Machine-learning estimates, not calculations

We ran ML-estimated HSE06 on a nearest-neighbor pair of a Fe atom at an interstitial site and substitutional Cl on the C sublattice in 4H-SiC (P63mc) and found that its charge-conserving binding energy for Cl_C(+2) + Fe_i(0) → Cl_C–Fe_i(+2) is 0.58 eV. We ran estimated HSE06 on Mo on Hf's site next to Sn on Hf's site in monoclinic HfO2 and found that its binding energy of the pair in charge state -2 is 0.12 eV.